# Values estimated by a neural network for known or invented materials

With ML-HSE06, we obtain for K3ScMnIn2F12 (P1) an estimated band gap of 4.21 eV.
Calculations on C17H14FeO3 (P-1) with ML-HSE06 yield an estimated band gap of 3.94 eV.
With ML-DD-r2SCANH with spin-orbit coupling, we obtain for CaZnP2S6 (C2) an estimated band gap of 4.12 eV.
With ML-HSE06, we obtain for Sc5Pt2Au3Sn3Pd2 (Imm2) an estimated band gap of 0.00 eV.
Calculations on Ga6H11BrP2O (P-1) with ML-HSE06 yield an estimated band gap of 4.01 eV.
Calculations on Rb2SiF6 (Fm-3m) with ML-HSE06 yield an estimated band gap of 9.70 eV.
With ML-HSE06, we obtain for ZrTiAs2Te2 (Imm2) an estimated band gap of 0.00 eV.
With ML-HSE06, we obtain for SrMnO2 (P63mc) an estimated band gap of 2.86 eV.
With ML-HSE06, we obtain for Ba8P7H9C3IBr3 (Ibam) an estimated band gap of 2.51 eV.
With ML-HSE06, we obtain for SrZnYO5 (C2/c) an estimated band gap of 0.20 eV.
Calculations on CdSnTe2 (P3m1) with ML-HSE06 yield an estimated band gap of 1.31 eV.
Calculations on Cu6NbVSe8 (Amm2) with ML-HSE06 yield an estimated band gap of 1.79 eV.